Estimates, from a fitted model

Columns: ML-estimated work function [eV]; ML-estimated bulk modulus B [GPa]; ML-estimated volume per atom [Å³]; ML-estimated thermal conductivity [W m⁻¹ K⁻¹]
CuBSN is 5.1 90 13.34 8.2
K<sub>0.9</sub>Na<sub>0.1</sub>O<sub>6</sub> is 5.2 14 15.38 1.16